Predictions of a model fitted to DFT for real and hypothetical materials (not first-principles results)

Compound & Space group & Case & Method & Remark & Result \\
\hline
W(110)/1L-GaSe junction & - & - & ML-r2SCAN+rVV10 with HSE06 band edges & this method failed a lab check & electron barrier 1.14 eV \\
HfTa$_3$C$_4$ & Pm-3m, cubic & - & ML-PBEsol + SOC & - & phonon-limited resistivity at 300 K 16.4 μΩ cm \\
Sr3SnTe4 & Pm-3m & - & ML-r2SCAN+rVV10 & - & bulk modulus 38.6 GPa \\
ZnIn$_2$TeSe$_3$ & P1, triclinic & substitutional aluminum on the zinc site, growth conditions giving the lowest defect formation energy & ML-r2SCAN+rVV10 with HSE06 band edges & further charges may be stable & formation energy with Fermi level in mid gap 0.02 eV \\
Mn & I-43m, cubic & isolated Cu impurity & ML-r²SCAN & - & heat of solution from its element -0.11 eV \\
a-Ga–Ge–Te–Se (15 at.% Ga, 44 at.% Ge, 17 at.% Te and 24 at.% Se) & - & - & ML-r2SCAN+rVV10 & a learned potential made the glass & Young's modulus 43.1 GPa \\
Zr$_3$PdCSe$_6$O$_6$ & P2$_1$, monoclinic & - & ML-r²SCAN & - & electronic permittivity 6.47 \\
Ti$_6$OsPt & I4, tetragonal & - & ML-r²SCAN & - & formation energy -0.50 eV/atom \\
Ac$_3$ZnGa$_4$ & Pmmn, orthorhombic & - & ML-r²SCAN & - & plasma frequency 2.37 eV \\
Fm-3m RbF(100) on P-31m PbSb2O6(10-12) & - & - & ML-r2SCAN+rVV10 with HSE06 band edges & - & valence offset (film less substrate) -2.10 eV \\
Ag(111) on AlAs(110) & - & - & ML-r2SCAN+rVV10 with HSE06 band edges & this method failed a lab check & electron barrier 0.95 eV \\
LaMg(100) on perovskite CaSnO$_3$(010) & - & - & ML-r2SCAN+rVV10 with HSE06 band edges & this method failed a lab check & electron barrier -0.02 eV \\
Pt$_9$InAl$_2$ & P4/mmm, tetragonal & - & ML-r²SCAN & - & predicted band gap 0.00 eV \\
amorphous Hf44Ti38La15Ag3 oxide & - & - & ML-r²SCAN & a learned potential made the glass & static dielectric constant 23.1 \\
EuScGe$_2$O$_7$ & C2, monoclinic & - & ML-r²SCAN & - & bulk modulus 137 GPa \\
a-TeAlO$_x$ (Te:Al = 70:30) & - & - & ML-HSE06 & a learned potential made the glass & predicted gap with tail states 3.59 eV \\